Surrogate-model predictions

With surrogate r2SCAN+rVV10, we obtain for Im-3m Ir3Ge7(110) on F-43m InAs(110) (remark: this method failed a lab check: work of separation) a work of separation W_sep of 1.51 J/m2.

Calculations on orthorhombic Pd3B(010) on cubic ScNi2(111) with surrogate r2SCAN+rVV10 yield a work of separation W_sep of 3.68 J/m2.

With surrogate r2SCAN+rVV10, we obtain for Pm-3m NdCd(111) on Pbcn W2C(010) a work of separation W_sep of 3.63 J/m2.

With surrogate r2SCAN+rVV10, we obtain for cubic Ni(111) on cubic HfIr3(100) a work of separation W_sep of 5.09 J/m2.